Estimated by a model fitted to DFT

compound	method	remark	result
Pm-3m MgPd(100) on I41/amd ScVO4(110)	estimated r2SCAN+rVV10	this method failed a lab check: work of separation	work of separation per unit area 1.44 J m-2
Au(111) on N-ended Ti3AlN(001) (antiperovskite structure)	estimated r2SCAN+rVV10	this method has passed no lab check, and failed one on pairs that react	interface separation energy 2.57 J m-2
Fm-3m Co2MnGe (100) grown on Cmcm SnSe (010)	estimated r2SCAN+rVV10	this method failed a lab check: work of separation	work of separation per unit area 1.92 J m-2
Fd-3m YIr2 (100) grown on P42/nmc ZrO2 (001)	estimated r2SCAN+rVV10	this method failed a lab check: work of separation	work of separation per unit area 2.22 J m-2
Fd-3m ScNi2 (110) grown on Im-3m Na (110)	estimated r2SCAN+rVV10	-	work of separation per unit area 1.51 J m-2
I41md TaAs(001) on I4/mcm Ir3Si(110)	estimated r2SCAN+rVV10	-	work of separation per unit area 6.21 J m-2
Pnnm Zr2Se (010) grown on P63/mmc Zr (10-10)	estimated r2SCAN+rVV10	-	work of separation per unit area 3.01 J m-2
Fm-3m LiH (100) grown on Cmc21 Gd3GaO6 (110)	estimated r2SCAN+rVV10	-	work of separation per unit area 0.63 J m-2
Fm-3m TbAs (100) grown on Pnma Ir2Si (001)	estimated r2SCAN+rVV10	-	work of separation per unit area 2.41 J m-2
La(001) on ZrSi(210) (FeB structure)	estimated r2SCAN+rVV10	this method has passed no lab check, and failed one on pairs that react	interface separation energy 2.27 J m-2
Ir (001) on top of Si-terminated CoSi (111)	estimated r2SCAN+rVV10	this method has passed no lab check, and failed one on pairs that react	interface separation energy 5.02 J m-2
P6/mmm FeSn (0001) grown on Pm-3m TaIr3 (100)	estimated r2SCAN+rVV10	-	work of separation per unit area 4.85 J m-2
I41/amd BaCu2O2 (001) grown on Pnnm OsP2 (101)	estimated r2SCAN+rVV10	-	work of separation per unit area 1.39 J m-2
Pm-3m VTc (100) grown on Im-3m W (100)	estimated r2SCAN+rVV10	-	work of separation per unit area 6.07 J m-2
Fd-3m NdPt2 (111) grown on Fm-3m HoS (100)	estimated r2SCAN+rVV10	-	work of separation per unit area 1.92 J m-2
Fd-3m LaMg2 (100) grown on Fm-3m Xe (100)	estimated r2SCAN+rVV10	this method failed a lab check: work of separation	work of separation per unit area 0.17 J m-2